Estimates from a network trained on simulations:

- interface between crystalline TiN and amorphous HfO2: ML-r2SCAN meta-GGA (remark: a learned potential made the glass; this method failed a lab check) effective work function 3.7 eV
- interface between Pt3Co and amorphous SiO2: ML-r2SCAN meta-GGA (remark: a learned potential made the glass; this method failed a lab check) effective work function 5.0 eV
- interface between Hf3W and amorphous ZrO2: ML-r2SCAN meta-GGA (remark: a learned potential made the glass; this method failed a lab check) effective work function 3.7 eV
- crystalline WZrC2 on amorphous HfO2: ML-r2SCAN meta-GGA (remark: a learned potential made the glass; this method failed a lab check) effective work function 4.0 eV
- Ta3Ba on amorphous Al2O3: ML-r2SCAN meta-GGA (remark: a learned potential made the glass; this method failed a lab check) effective work function 3.3 eV
- interface between crystalline MoRe and amorphous Al2O3: ML-r2SCAN meta-GGA (remark: a learned potential made the glass; this method failed a lab check) effective work function 4.4 eV
- interface between crystalline MoNi and amorphous ZrO2, with 7 interfacial O atoms per nm²: ML-r2SCAN meta-GGA (remark: a learned potential made the glass; this method failed a lab check) effective work function 4.8 eV
- interface between largely disordered Tl3Mg and amorphous Al2O3, with 2 interfacial O atoms per nm²: ML-r2SCAN meta-GGA (remark: a learned potential made the glass; this method failed a lab check) effective work function 4.2 eV
- crystalline AgHf on amorphous Al2O3: ML-r2SCAN meta-GGA (remark: a learned potential made the glass; this method failed a lab check) effective work function 3.7 eV
- interface between crystalline W3Zr and amorphous HfO2: ML-r2SCAN meta-GGA (remark: a learned potential made the glass; this method failed a lab check) effective work function 3.7 eV
- interface between largely disordered CdPt and amorphous ZrO2, with 2 interfacial O atoms per nm²: ML-r2SCAN meta-GGA (remark: a learned potential made the glass; this method failed a lab check) effective work function 5.0 eV
- interface between Nb3Ir and amorphous SiO2: ML-r2SCAN meta-GGA (remark: a learned potential made the glass; this method failed a lab check) effective work function 4.0 eV